{"formula": "Ag11Hg6InGe6S24", "sg": "P1, triclinic", "case": "neutral vacancy on the In sublattice, μ_In at the In-rich limit", "xc": "ML-DFT (r2SCAN)", "defect formation enthalpy ΔHf [eV]": 3.2}
{"formula": "Pt2NbGe", "sg": "Pmmn", "xc": "ML-DFT (r2SCAN)", "formation energy from the elements [eV atom⁻¹]": -0.5}